Machine-learning estimates, not calculations

F on the Si sublattice immediately neighbouring Ga occupying one Si site in 4H-SiC was studied in ML-predicted HSE06 (remark: shallow levels aren't counted), where its energy of the +2/+1 transition above the valence band top equals 0.77 eV.

O at an interstitial site next to an extra C atom between lattice sites in wurtzite ZnO (space group P63mc) was studied in estimated HSE06, where its binding energy (positive if they attract) (C_i(0) + O_i(0) → C_i–O_i(0)) equals 0.85 eV.

Within ML-HSE06, Ca on Hf's site next to interstitial Cr in monoclinic HfO2 (remark: shallow levels aren't counted) is found to have a transition level for -1/-2 relative to the VBM of 4.34 eV.

Within surrogate HSE06, N on O's site next to interstitial Li in α-Al2O3 is found to have a binding energy with the Fermi level at the conduction band's bottom of 0.03 eV.

Within estimated r2SCAN, Fe substituting Al and migrating via a Al vacancy in the -4 charge state in wurtzite AlN is found to have an energy barrier for diffusion (excluding formation) of 2.25 eV.

Within ML-HSE06, a complex of an extra, interstitial Li atom and an extra, interstitial N atom in wurtzite GaN (remark: shallow levels aren't counted) is found to have a (+1/0) level measured from the valence band maximum of 1.72 eV.

A single I atom replacing O immediately neighbouring Cl at an interstitial site in monoclinic ZrO2 (space group P21/c) was studied in ML-HSE06 (remark: shallow levels aren't counted), where its transition level above valence band (0/-2) equals 4.89 eV.

Within ML-predicted r2SCAN, I migration by the interstitial mechanism in ZrSiO4 (space group I41/amd) (zircon-type, charge +3) is found to have a migration barrier of 1.15 eV.

The Pt_Si–V_Si complex [+1] in Si (space group Fd-3m) (diamond-cubic) was studied in estimated HSE06, where its migration barrier equals 1.45 eV.

Within ML-predicted HSE06, Nb on Al's site next to Re on Al's site in zinc-blende AlAs (space group F-43m) (remark: shallow levels aren't counted) is found to have a thermodynamic +3/+2 level above the valence band of 0.11 eV.

Carbon replacing an oxygen atom beside arsenic replacing an aluminum atom in rhombohedral LaAlO3 (space group R-3c) was studied in ML-HSE06 (remark: shallow levels aren't counted), where its ε(0/-2) above the valence band maximum equals 4.16 eV.

Within surrogate HSE06, the F_O-Li_Ge complex in quartz-type GeO2 is found to have a complex binding energy for total charge +1 of 1.93 eV.

Cu at an interstitial site adjacent to substitutional Ge on the La site in hexagonal La2O3 was studied in ML-estimated HSE06, where its binding energy (attraction positive) for Ge_La(+1) + Cu_i(+1) → Ge_La–Cu_i(+2) equals 0.59 eV.

Within ML-HSE06, a nearest-neighbor pair of a Ti_Ga substitution and Sb in place of one Ga atom in monoclinic Ga2O3 (remark: shallow levels aren't counted) is found to have a location of ε(+3/+2) above the valence band edge of 2.94 eV.

A nearest-neighbor pair of a silicon atom occupying an oxygen site and substitutional germanium on the silicon sublattice in low quartz (SiO2) was studied in surrogate HSE06, where its energy lowering upon pairing, Ge_Si(0) + Si_O(0) → Ge_Si–Si_O(0) equals 1.4 eV.

Migration of the vanadium interstitial in zinc-blende indium phosphide (space group F-43m, cubic) (2+ charge state) was studied in estimated hybrid DFT (HSE06), where its migration barrier equals 1.39 eV.